Task: estimate the ML-r2SCAN with HSE06 band edges result for Ho on Cu's site in Cu2CdSiS4 (space group Pmn21) (remark: further charges may be stable; 4f levels left out).
Answer: acceptor ionization energy (0/-) 2.27 eV

Q: What does ML-DD-RSH-CAM give for magnesium replacing indium in SrInF5 (space group C2/c, #15) (remark: further charges may be stable)?
A: The acceptor ionization energy (0/-) is 4.71 eV.

Q: What does ML-DFT-HSE06 give for nitrogen replacing oxygen in Ge3O4 (space group P42/mbc, #135) (remark: further charges may be stable)?
A: The acceptor ionization energy (0/-) is 0.68 eV.

Q: What does ML-DFT-HSE06 give for nitrogen replacing oxygen in MgMn5O6 (space group P21, #4) (remark: further charges may be stable)?
A: The acceptor ionization energy (0/-) is 0.86 eV.

Task: estimate the ML-r2SCAN+rVV10 with HSE06 band edges result for a scandium-on-rubidium antisite defect in Rb2LiSc3S6 (space group R-3m, #166) (remark: further charges may be stable).
Answer: acceptor ionization energy (0/-) 2.61 eV

Task: estimate the ML-r2SCAN+rVV10 with HSE06 band edges result for Cr on Te's site in Cu2CdSnTe4 (space group I-42m) (remark: further charges may be stable).
Answer: acceptor ionization energy (0/-) 0.44 eV

Task: estimate the ML-DD-RSH-CAM result for Ti on Nb's site in Li4Ta3NbO12 (space group R3) (remark: further charges may be stable).
Answer: acceptor ionization energy (0/-) 1.97 eV

Task: estimate the ML-DFT-HSE06 result for manganese replacing yttrium in yttrium oxyfluoride (space group R-3m, #166) (remark: further charges may be stable).
Answer: acceptor ionization energy (0/-) 2.41 eV

Task: estimate the ML-r2SCAN with HSE06 band edges result for silicon replacing vanadium in Sr2BiV3O11 (space group P-1, #2) (remark: further charges may be stable).
Answer: acceptor ionization energy (0/-) 1.17 eV

Q: What does ML-r2SCAN with HSE06 band edges give for C on As's site in ZnAlAsS (space group R3m) (remark: further charges may be stable)?
A: The acceptor ionization energy (0/-) is 0.05 eV.

Task: estimate the ML-DD-RSH-CAM result for P on Se's site in HfSe2 (space group R-3m) (remark: further charges may be stable).
Answer: acceptor ionization energy (0/-) 0.19 eV

Q: What does ML-DFT-HSE06 give for Mn on Y's site in Ba2Y2O5 (space group C2/m) (remark: further charges may be stable)?
A: The acceptor ionization energy (0/-) is 2.07 eV.

Task: estimate the ML-DFT-HSE06 result for boron replacing antimony in RbSb (space group P21/c, #14) (remark: further charges may be stable).
Answer: acceptor ionization energy (0/-) 1.10 eV

Q: What does ML-DD-RSH-CAM give for a missing potassium atom in CsK2Ag3As2 (space group R-3m, #166) (remark: further charges may be stable)?
A: The acceptor ionization energy (0/-) is 0.08 eV.

Q: What does ML-DD-RSH-CAM give for a missing silver atom in AgMgAlTe3 (space group Cm, #8) (remark: further charges may be stable)?
A: The acceptor ionization energy (0/-) is 0.11 eV.

Task: estimate the ML-r2SCAN with HSE06 band edges result for magnesium replacing dysprosium in orthorhombic dysprosium aluminate (remark: further charges may be stable; 4f levels left out).
Answer: acceptor ionization energy (0/-) 1.01 eV